Estimated by a model fitted to DFT

## HfSiO4 (I41/amd), Ge on Hf's site next to a vacancy of Hf
ML-estimated HSE06 results
E_b for E_F at the VBM (positive means attraction): -0.24 eV

## Si (silicon), complex of a Fe interstitial defect and a vanadium interstitial defect
ML-HSE06 results
E_b for Fe_{i}^• + vanadium_{i}^• ⇌ (Fe_{i}-vanadium_{i})^•• (positive means attraction): 0.24 eV